- monoclinic lithium terbium tetraphosphate in C2/c: ML-DFT-r2SCAN (remark: 4f levels left out) predicted energy gap 6.83 eV